ML-r²SCAN gives HfZn2Ga (P4/mmm) a wavelength of the dip in reflectivity of 679 nm.
ML-r²SCAN+rVV10 and r²SCAN predicts that Ba4Y2ScInSe10 (C2) has a C33 of 78 GPa.
ML-HSE06 gives Ca4PS2F (I4/mmm) an estimated direct band gap of 2.1 eV.
ML-r²SCAN + spin-orbit coupling gives K7NaIn2Sb3Cl23 (P-1) a conduction-band spin splitting of 0 meV.
ML-r²SCAN gives MgIr6Ga5 (Cmmm) an imaginary dielectric function ε_2 (interband only) at 0.75 eV of 17.
ML-r²SCAN+rVV10 gives amorphous Sb16As11Si73 (remark: a learned potential made the glass) a mean coordination number of 4.
ML-r²SCAN gives Ba2Sr2La4MgCo (C2/m) a magnetization of 0.02 T.
ML-r²SCAN+rVV10 and r²SCAN predicts that LaCuSnS3 (Pnma) has a hole Fröhlich parameter α_h of 1.6.
ML-r²SCAN gives Y2MnGa10 (I4/mmm) an imaginary dielectric function ε_2 (interband only) at 0.5 eV of 69.
ML-r²SCAN predicts that BaIr12B6 (R-3m) has a DOS at the Fermi level of 0.7 per eV per atom.
ML-r²SCAN+rVV10 with HSE06 band edges predicts that Fm-3m Cu(111) on I-42d ZnSnSb2(110) (remark: this method failed a lab check) has a φ_Bp of 0.1 eV.
ML-r²SCAN+rVV10 predicts that B12H32N2O20P4Pb6 (P-1) has a Debye temperature of 267 K.